ML estimates for real and hypothetical materials (not calculations):

At the ML-HSE06 with spin–orbit coupling level, GaAs/In0.125Al0.875Sb on In0.25Ga0.75As(001) (remark: this method failed a lab check) shows a hole barrier from the first layer into the second of -0.61 eV.
According to ML-HSE06, a Sr3Ga3SbSi2O14(10-10) slab (space group #150) (from the bulk band edges) has an ionization energy of 8.29 eV.
At the ML model of an optimally tuned hybrid with spin-orbit coupling level, Mg2Tl4TeSe3S7 (space group P3) shows a predicted band gap of 1.51 eV.
According to ML-r2SCAN, LaScSi (space group #129) has a shear modulus of 38.4 GPa.
According to ML-r2SCAN+D3, amorphous As16Ge22S24Se38 (remark: a learned potential made the glass) has a predicted gap without tail states of 1.87 eV.
According to ML-HSE06, aluminum at the zinc position in YZnPO (space group #166) (remark: further charges may be stable) has a transition level above valence band (+1/0) of 1.90 eV.
At the ML-r2SCAN level, N/S site exchange in Zr2NS (space group #194) (charge: 0) shows an energy to exchange two nearby atoms of 2.66 eV.
According to ML-r2SCAN, a neutral W vacancy in W7Cl (space group Im-3m) (W-rich) has a defect formation energy of 1.92 eV.
At the ML-r2SCAN with HSE06 band edges level, zirconium on the hafnium site in ordered Hf0.5Zr0.5O2 (space group #2) (in the growth environment that most promotes this defect) (remark: further charges may be stable) shows a formation energy with Fermi level in mid gap of 0.16 eV.
At the ML-HSE06 level, MgTa4Pb2S11 (space group P63/mmc) shows an energy of formation of -1.11 eV/atom.
At the ML-r2SCAN level, largely disordered AlBa on amorphous ZrO2 (remark: a learned potential made the glass; this method failed a lab check) shows an effective work function of 3.52 eV.
At the ML-HSE06 with spin–orbit coupling level, the GaP0.5As0.5/GaP0.25As0.75 heterojunction on GaP(001) (remark: this method failed a lab check) shows a hole barrier from the first layer into the second of -0.18 eV.